According to an ML model of a dielectric-dependent hybrid + spin-orbit coupling, PbZrO3/La0.5Y0.5ScO3 grown on LaInO3(001) (remark: this method failed a lab check) has a valence band offset Ev(PbZrO3) − Ev(La0.5Y0.5ScO3) of 0.75 eV. According to ML-r2SCAN+rVV10, Li3Sn4Se10S2 (space group P61) (at 300 K) has a lattice contribution to thermal conductivity in the isotopically pure limit of 0.82 W/mK. According to ML-r2SCAN, ThGe3 (space group Cmcm, No. 63) has a bare plasma frequency ωpl of 4.18 eV. At the ML-HSE06 level, Bi2Y3P (space group P-3m1, No. 164) shows an estimated electronic band gap of 0.00 eV. According to ML-r2SCAN+rVV10, amorphous Si62P34Al4 oxide (remark: a learned potential made the glass) has a formation energy per atom of -2.72 eV/atom. According to ML-r2SCAN+rVV10, WO3(−101) covered by CuAu(101) (remark: this method failed a lab check) has an interfacial work of separation of 0.53 J m⁻². At the ML-r2SCAN+rVV10 with HSE06 band edges level, corundum-type Ga2O3(0001) covered by Ir(001) shows an electron Schottky barrier of 1.94 eV. At the ML-r2SCAN level, crystalline SrMo on amorphous ZrO2 with 2 O/nm² between them (remark: a learned potential made the glass; this method failed a lab check) shows an effective work function (EWF) of 3.47 eV. At the ML-r2SCAN level, SnHfNi4N (space group Cmcm, No. 63) shows a bare plasma frequency ωpl of 3.15 eV. At the ML-r2SCAN level, Ga3Pt2PdSc3(20-1) surface (space group Pm, No. 6) shows a surface energy σ of 1.52 J m⁻². According to ML-r2SCAN, the Al2O3–CuRu interface (remark: a learned potential made the glass) has a work of separation W_sep without relaxation of 1.21 J m⁻². According to ML-r2SCAN, In8ZrSr2 (space group P4/mmm, No. 123) has an incompressibility of 46.1 GPa.